# Predictions of a model fitted to DFT for materials that may not exist (not simulated directly)

La2TaW2C2 (P63mc) by ML-r²SCAN => free-carrier plasma frequency 3.00 eV